Ta2Ni on Si(110) by ML-r2SCAN with HSE06 band edges (remark: this method failed a lab check) → n-SBH 0.49 eV
orthorhombic Mg2PBr(110) slab (Pna2_1) by ML-r2SCAN+rVV10 → γ_surf 0.56 J m-2
SrMnO(AsO4) (P212121) by ML-r2SCAN+U → mh* 2.80 m_0
monoclinic Mg9ScTi8N18 (C2/m) by ML-r²SCAN → bulk modulus 210 GPa